Ca3As2Se (P-62m) / ML-r2SCAN+rVV10 / directionally averaged lattice thermal conductivity κl at 300 K for a monoisotopic composition (Peierls–Boltzmann equation, r2SCAN): 4 W/mK
Mg6V11TcO36 (Cm), temperature: 300 / ML-r2SCAN / directionally averaged lattice thermal conductivity κl at 300 K for a monoisotopic composition (Peierls–Boltzmann equation, r2SCAN): 2.6 W/mK
CrRhTeO6 (P312), at 300 K / ML-r2SCAN+U / isotopically pure κph: 29 W/mK
SiSeF8 (F-43m), at 300 kelvin / ML-r2SCAN+rVV10 / isotopically pure κph: 1.0 W/mK
bismuth sulfide (P21/c), at 300 kelvin / ML-r2SCAN+rVV10 / isotopically pure κph: 1.2 W/mK
MgInGaSe4 (I-4), temperature: 300 / ML-r2SCAN / directionally averaged lattice thermal conductivity κl at 300 K for a monoisotopic composition (Peierls–Boltzmann equation, r2SCAN): 6 W/mK
BaHfN2 (Cmce) / ML-r2SCAN+rVV10 / directionally averaged lattice thermal conductivity κl at 300 K for a monoisotopic composition (Peierls–Boltzmann equation, r2SCAN): 4 W/mK
Cd2Si (Fm-3m) / ML-r2SCAN+rVV10 / directionally averaged lattice thermal conductivity κl at 300 K for a monoisotopic composition (Peierls–Boltzmann equation, r2SCAN): 4 W/mK
thorium pyrophosphate (P21), temperature: 300 / ML-r2SCAN / directionally averaged lattice thermal conductivity κl at 300 K for a monoisotopic composition (Peierls–Boltzmann equation, r2SCAN): 1.0 W/mK
CdGa2GeO6 (C2/c), at 300 kelvin / ML-r2SCAN / isotopically pure κph: 3 W/mK
ordered Sb2Te1.5S1.5 (Cm), temperature: 300 / ML-r2SCAN+rVV10 / directionally averaged lattice thermal conductivity κl at 300 K for a monoisotopic composition (Peierls–Boltzmann equation, r2SCAN): 1.1 W/mK
Al2Ga2BiSbS8 (P3), temperature: 300 / ML-r2SCAN+rVV10 / directionally averaged lattice thermal conductivity κl at 300 K for a monoisotopic composition (Peierls–Boltzmann equation, r2SCAN): 2.2 W/mK